# ML estimates (not first-principles results)

trigonal Cr2F2Li2O3 in P-3m1
functional: ML-r2SCAN+U
energy separation to the next valence band of the same spin: 0.011 eV